GeTe(111) (Fm-3m) with a Pt(100) (Fm-3m) overlayer by ML-r2SCAN+rVV10 with HSE06 band edges (remark: this method failed a lab check) -> n-type SBH 0.3 eV
glassy Si13.7Al13.4Ta4.7Sc4.3O60N3.8 by ML-r²SCAN (remark: a learned potential made the glass) -> estimated E_g (with band tails) 3.6 eV
RuSe2 (Pa-3), at 300 K by ML-r²SCAN -> isotopically pure lattice thermal conductivity 25 W/mK
single-layer HfSe2 supported on ZrSiSe by ML-r2SCAN+rVV10 with HSE06 band edges (remark: this method failed a lab check) -> n-type SBH 0.3 eV